Neither calculated nor measured, every value below is a machine-learned model's estimate of what the named method would find. Some random noise has been added.

System: a defect pair in bixbyite In2O3 with Na occupying one In site next to a single Cl interstitial; functional: ML-predicted HSE06; defect binding energy (pair and separate parts all uncharged, positive means bound): 2.92 eV.
Note on the nearest-neighbour configuration of the W-on-In substitution and a single Ga vacancy in InGaAs2 (remark: all defects neutral): defect-defect binding energy with ML-predicted HSE06 is about 0.7 eV.
In the case of the centre in BeO resulting from the capture of C at an interstitial site by the Be vacancy, the pair binding energy (energy of the isolated neutral defects minus that of the neutral pair) from ML-predicted HSE06 is 9.23 eV.
Applied to the Mo-on-Ga substitution paired with a vacancy on the As sublattice at nearest-neighbour distance in zinc-blende GaAs, ML-predicted HSE06 gives the neutral-pair binding energy as 0.63 eV.
Note on the O interstitial adjacent to Nb at an interstitial site in In0.5Ga0.5As, with In and Ga in alternate (001) planes (the real alloy is mostly random): neutral binding energy (referenced to the two isolated neutral defects, positive if pairing is favoured) with ML-predicted HSE06 is about 1.4 eV.
For the binding energy of fluorite CeO2 with the Sc_i defect sitting right next to H substituting for O (remark: all defects neutral), ML-predicted HSE06 yields 2.2 eV.
In this work, the pair binding energy for the first-neighbour pair formed by Sc occupying one Si site and substitutional O on the N site in β-Si3N4 (remark: all defects neutral) at the ML-predicted HSE06 level is about 5.3 eV.
ML-predicted HSE06 neutral complex binding energy for the V_Ca defect next to Co occupying one Ca site in fluorite CaF2: 6.5 eV.
Q: What is the ML-predicted HSE06 defect-pair binding energy for As occupying one O site and Cu on the Y sublattice side by side in Y2O3 (Ia-3) (remark: all defects neutral)? A: 2.8 eV.
If ML-predicted HSE06 is used for a single Li atom replacing Zn paired with As substituting for O at nearest-neighbour distance in wurtzite ZnO, the resulting association energy (energy released on pairing, with all species neutral) is about 0.7 eV.
